Calculated results with some random noise added

Task: estimate the approximate HSE result for barium on the hafnium site adjacent to lanthanum on the hafnium site in monoclinic HfO2 (remark: the host may rearrange around Ba_Hf–La_Hf(0); the host may rearrange around Ba_Hf–La_Hf(-1)).
Answer: E(0/-) - E_VBM 1.04 eV